1. a-AsTe (atomic ratio As:Te = 21:79): ML-r2SCAN+rVV10 (remark: a learned potential made the glass) ρ 5.6 g/cm^3
2. amorphous Al60Mg18Si14Ca8 oxide: ML-r2SCAN+rVV10 (remark: a learned potential made the glass) ρ 3.0 g/cm^3
3. amorphous Co70Au30 oxide: ML-r2SCAN+rVV10 (remark: a learned potential made the glass) ρ 7.4 g/cm^3
4. a-Zr–Ta–O (16 at.% Zr, 14.8 at.% Ta and 69.1 at.% O): ML-r2SCAN+rVV10 (remark: a learned potential made the glass) ρ 6.8 g/cm^3
5. a-B–Ta–Hf–O (24.3 at.% B, 10 at.% Ta, 1.4 at.% Hf and 64.3 at.% O): ML-r2SCAN+rVV10 (remark: a learned potential made the glass) ρ 4.3 g/cm^3
6. a-Hf–Ta–O (32.17 at.% Hf, 1 at.% Ta and 66.83 at.% O): ML-r2SCAN+rVV10 (remark: a learned potential made the glass) ρ 9.5 g/cm^3
7. a-Ta–Ge–Mg–O (16.7 at.% Ta, 8.3 at.% Ge, 8.3 at.% Mg and 66.7 at.% O): ML-r2SCAN+rVV10 (remark: a learned potential made the glass) ρ 6.2 g/cm^3
8. amorphous As21Ge13Si9Se57: ML-r2SCAN+rVV10 (remark: a learned potential made the glass) ρ 4.1 g/cm^3